Within ML-r2SCAN, a neutral Bi monovacancy (V_Bi) in MgAg₅Bi₄ in P4/mmm (Bi-rich) is found to have a defect formation energy of 0.28 eV.
non-crystalline GeSiWTiOx (Ge:Si:W:Ti = 33:33:27:7) was studied in ML-r²SCAN+rVV10 (remark: a learned potential made the glass), where its mass per unit volume equals 3.77 g/cm³.
Within ML-r²SCAN+rVV10, an YCuO₂(101̄0) (P6₃/mmc)/CdCl₂(0001) (R3̄m) junction (remark: this method failed a lab check) is found to have a work of separation of 0.26 J m⁻².
Zr₄CuC₂ in Cmcm was studied in ML-r2SCAN, where its plasma frequency ωp equals 2.79 eV.